Machine-learning estimates for possibly hypothetical materials.

Crystal; Space group; Method; Remark; r²SCAN bandgap excluding SOC [eV]
rhombohedral Sr3AgTiO6; R-3c; ML-DFT (r2SCAN); -; 0.44
triclinic Ag15H12N6OPbS2; P-1; ML-DFT (r2SCAN); -; 0.70
monoclinic Cs14Ta7SiBr35N2O14; C2/c; ML-DFT (r2SCAN); -; 2.55
CuHg4H4BrN3; P-1; ML-DFT (r2SCAN); -; 0.96
orthorhombic Al4SnSe7; Pmn21; ML-DFT (r2SCAN); -; 2.80
triclinic Ge2NiO4; P-1; ML-DFT (r2SCAN); -; 1.50
rhombohedral PrSbO3; R3m; ML-DFT (r2SCAN); 4f levels left out; 3.86
orthorhombic LaTiSbS6; Cmc21; ML-DFT (r2SCAN); -; 0.64
LiLu2Cl2F2; C2/m; ML-DFT (r2SCAN); -; 0.76
Te13H10La4O4; P-1; ML-DFT (r2SCAN); -; 0.66
Sr5Ag2As2F22; C2/m; ML-DFT (r2SCAN); -; 2.72
KRbLi6Sb2O8; Cmc21; ML-DFT (r2SCAN); -; 3.31
tetragonal ReIrGeSi2; I-42d; ML-DFT (r2SCAN); -; 0.38
orthorhombic Tl5Nb2O4Br9; Immm; ML-DFT (r2SCAN); -; 2.10
monoclinic C5H5SbO4; P21; ML-DFT (r2SCAN); -; 3.46
tetragonal Ca3Sb2; I-42d; ML-DFT (r2SCAN); -; 1.36
orthorhombic AuGaSe2; Pccn; ML-DFT (r2SCAN); -; 1.46
orthorhombic InRhSe3; Pnma; ML-DFT (r2SCAN); -; 0.97
orthorhombic Na2Ga2SiTe4; Pcca; ML-DFT (r2SCAN); -; 0.97
La2Zn2SbPO2; P21/c; ML-DFT (r2SCAN); -; 0.68
orthorhombic Ga3Al2P3S3; Pmm2; ML-DFT (r2SCAN); -; 2.01
CsNaYCl5; C2/m; ML-DFT (r2SCAN); -; 5.36
trigonal AgAsSO6; P312; ML-DFT (r2SCAN); -; 1.62
orthorhombic Tl2PdBr3F; Amm2; ML-DFT (r2SCAN); -; 0.83